thorium oxyselenide (001) (P4/nmm) deposited on 4H silicon carbide (11-20), lattice match 2
functional: ML-r²SCAN+rVV10
interface dipole: -0.2 eV

germanium selenide (001) (Pnma) deposited on Bi2GeO5(100) (Cmc21)
functional: ML-r²SCAN+rVV10
interface dipole: -0.1 eV

SrMg2As2(0001) (P-3m1) deposited on barium zinc oxysulfide (001) (Cmcm)
functional: ML-r²SCAN+rVV10
interface dipole: -0.1 eV

MnIr(112) (P4/mmm) deposited on tungsten disulfide (0001) (P63/mmc)
functional: ML-r²SCAN+rVV10
interface dipole: -0.2 eV

tantalum dioxide (100) (P42/mnm) deposited on beryllium silicon nitride (010) (Pna21), lattice match 2
functional: ML-r²SCAN+rVV10
interface dipole: 0.4 eV

lead titanate (100) (P4mm) deposited on samarium oxysulfide (0001) (P-3m1), lattice match 2
functional: ML-r²SCAN+rVV10
interface dipole: 0.4 eV

Fm-3m Ag(100) on Fddd RuGa2(111)
functional: ML-r²SCAN+rVV10
interface dipole: -0.2 eV

Pa-3 ZnSe2(110) on P2/c ScTaO4(11-1)
functional: ML-r²SCAN+rVV10
interface dipole: 0.1 eV

BiGaO3(001) (Pcca) deposited on InGaP2(100) (P-4m2) [zincblende (110)]
functional: ML-r²SCAN+rVV10
interface dipole: -0.2 eV

Pm-3m TbMg(110) on R-3m KLaO2(10-14)
functional: ML-r²SCAN+rVV10
interface dipole: 3.2 eV

dicobalt silicide (101) (Pnma) deposited on LaCuO2(01-12) (R-3m)
functional: ML-r²SCAN+rVV10
interface dipole: 1.8 eV

dysprosium dihydride (110) (Fm-3m) deposited on bismuth oxyfluoride (001) (P4/nmm)
functional: ML-r²SCAN+rVV10
interface dipole: -1.6 eV

P4/nmm LaCuOSe(100) on R-3m Bi2Se3(0001)
functional: ML-r²SCAN+rVV10
interface dipole: -0.8 eV

Ba2ZnBi2(010) (Ibam) deposited on Bi2TeO5(100) (Aem2)
functional: ML-r²SCAN+rVV10
interface dipole: -0.3 eV

Ti3AlC(100) (Pm-3m) deposited on sodium chloride (110) (Fm-3m)
functional: ML-r²SCAN+rVV10
interface dipole: 1.8 eV

Cu2CdSiTe4(001) (I-42m) deposited on sodium chloride (100) (Fm-3m)
functional: ML-r²SCAN+rVV10
interface dipole: 0.7 eV